{"formula": "Y3Pd4Ga2", "sg": "C2/m", "xc": "ML-r2SCAN", "400–700 nm absorption cross section per volume of a sphere in water in the small-particle limit [μm²/μm³]": 25.7}
{"formula": "Mn2AuGa3", "sg": "P63/mmc", "xc": "ML-r2SCAN", "400–700 nm absorption cross section per volume of a sphere in water in the small-particle limit [μm²/μm³]": 13.2}
{"formula": "InAuHfFe", "sg": "P4mm, tetragonal", "xc": "ML-r2SCAN", "400–700 nm absorption cross section per volume of a sphere in water in the small-particle limit [μm²/μm³]": 14.1}
{"formula": "Sc5Li3S8", "sg": "R-3m", "xc": "ML-r2SCAN", "400–700 nm absorption cross section per volume of a sphere in water in the small-particle limit [μm²/μm³]": 2.62}
{"formula": "Ba₅In₂Au₂N₄", "sg": "Pmmn, orthorhombic", "xc": "ML-r2SCAN+rVV10", "400–700 nm absorption cross section per volume of a sphere in water in the small-particle limit [μm²/μm³]": 15.1}
{"formula": "Fe2GaSn3", "sg": "Fmm2", "xc": "ML-r2SCAN", "400–700 nm absorption cross section per volume of a sphere in water in the small-particle limit [μm²/μm³]": 9.9}
{"formula": "CaSiAu₂Mg₂", "sg": "P3̄m1, trigonal", "xc": "ML-r2SCAN", "400–700 nm absorption cross section per volume of a sphere in water in the small-particle limit [μm²/μm³]": 16.3}
{"formula": "ScCoFeAl", "sg": "F-43m", "xc": "ML-r2SCAN", "400–700 nm absorption cross section per volume of a sphere in water in the small-particle limit [μm²/μm³]": 17.3}